{"compound": "Ni3ZnGe", "space_group": "Cmcm", "system": "(131) surface", "method": "ML-r²SCAN", "surface formation energy [J m-2]": 1.49}
{"compound": "orthorhombic BaYb2O4", "space_group": "Pnma", "system": "H interstitial", "method": "ML-DD-RSH-CAM", "remark": "further charges may be stable", "(+/0) defect level above the top of the valence band [eV]": 4.22}
{"compound": "orthorhombic BaHo6Mg6", "space_group": "Immm", "method": "ML-r²SCAN", "remark": "4f levels left out", "predicted E_gap [eV]": 0.00}
{"compound": "cubic CaAl2O4", "space_group": "Fd-3m", "system": "temperature: 300", "method": "ML-r²SCAN", "isotropic average of the lattice thermal conductivity tensor at room temperature without isotopic disorder (phonon Boltzmann equation, r2SCAN meta-GGA) [W m-1 K-1]": 8.1}
{"compound": "monoclinic K3BiHg2O6", "space_group": "C2/m", "method": "ML-r²SCAN", "CBM effective mass [m_0]": 0.48}
{"compound": "monoclinic MgPaSiBiO8", "space_group": "P21", "system": "(10-1)-oriented surface", "method": "ML-r²SCAN", "surface formation energy [J m-2]": 0.99}
{"compound": "triclinic SrSb3S3Br5", "space_group": "P1", "method": "ML-HSE", "predicted E_gap [eV]": 2.48}
{"compound": "P-3m1 TiSe2(0001) on F-43m InP(110)", "method": "ML-r2SCAN+rVV10 with HSE06 band edges", "remark": "this method failed a lab check", "Schottky barrier height for electrons [eV]": 0.92}